Neural-network predictions for materials that may not exist.

According to ML-DFT-r2SCAN, the (010) surface of Be3TeSe2 [Cmc21] has an ionization energy of 5.99 eV.
At the ML-DFT-r2SCAN level, Mg3SnO(0001) [P63/mmc] shows an ionization energy of 3.80 eV.
According to ML-r2SCAN+D4, AlInSe3(001) [C2/m] has an ionization energy of 6.15 eV.
According to ML-r2SCAN+rVV10, the (10-1) surface of Ba9Bi2Te6 [P21/c] has an ionization energy of 3.52 eV.
At the ML-DFT-r2SCAN level, CsClO4(21-1) [P4/nbm] shows an ionization energy of 7.34 eV.
At the ML-r2SCAN+rVV10 level, C7H8MnN4O3(110) [P-1] shows an ionization energy of 4.77 eV.
At the ML-DFT-r2SCAN level, Sr3Cd3Si4O14(1-10) [P1] shows an ionization energy of 5.85 eV.
According to ML-r2SCAN+rVV10, LiC5H5O4YRu·3H2O(100) [P21] has an ionization energy of 5.10 eV.
At the ML-r2SCAN+rVV10 level, ZrNbO4(010) [C2/m] shows an ionization energy of 3.73 eV.
According to ML-DFT-r2SCAN, Sc2O3(111) [Ia-3] has an ionization energy of 6.35 eV.
According to ML-DFT-r2SCAN, ZnMg2N2(01-11) [P-3m1] has an ionization energy of 3.60 eV.
According to ML-r2SCAN+rVV10, Cs3HO2(010) [P21/c] has an ionization energy of 2.10 eV.
At the ML-DFT-r2SCAN level, Pb6Cu2S7(01-12) [R-3] shows an ionization energy of 4.36 eV.
According to ML-DFT-r2SCAN, Y2ZnO4(103) [I4/mmm] has an ionization energy of 5.51 eV.
At the ML-DFT-r2SCAN level, the (001) surface of Ca2OI2 [P21/m] shows an ionization energy of 6.40 eV.
At the ML-DFT-r2SCAN level, Cs2Mg2Pb3F12(100) [P213] shows an ionization energy of 6.55 eV.
According to ML-r2SCAN+rVV10, Cs2CaSnTe4(011) [Fddd] has an ionization energy of 4.42 eV.
At the ML-DFT-r2SCAN level, NaMgBO3(10-10) [P63/mmc] shows an ionization energy of 4.46 eV.
At the ML-DFT-r2SCAN level, CsHf4Nb2N9(011) [P-1] shows an ionization energy of 4.17 eV.
At the ML-r2SCAN+rVV10 level, MgBr2(10-11) [R-3m] shows an ionization energy of 7.52 eV.
At the ML-DFT-r2SCAN level, Ca11Cu2Sb8(001) [P-1] shows an ionization energy of 3.27 eV.
At the ML-r2SCAN+rVV10 level, BeMoO4(100) [I-4] shows an ionization energy of 8.90 eV.
According to ML-DFT-r2SCAN, Bi3IrS6(10-1) [P-1] has an ionization energy of 4.71 eV.
At the ML-DFT-r2SCAN level, Sr24AsTi5O36(01-12) [P-3] shows an ionization energy of 2.56 eV.